Rough figures, taken from calculations and perturbed at random

alpha-quartz SiO2 (space group P3221), S on O's site next to S on O's site
functional: approximate DFT-HSE06
binding energy (positive if they attract) (S_O(+1) + S_O(+1) → S_O–S_O(+2)): 0.6 eV

c-silicon, Ge-Zn pair (Ge_Si–Zn_Si)
functional: approximate DFT-HSE06
binding energy (positive if they attract) (Fermi level at the conduction band's bottom): 0.3 eV